Crystal & Symmetry & System & Theory & Lattice thermal conductivity κ$_{pure}$ of isotopically pure material [W/(m·K)] \\
\hline
Na$_2$Cu$_2$PuS$_4$ & C2/m, #12 & calculated at 300 K & ML-r2SCAN & 1.82 \\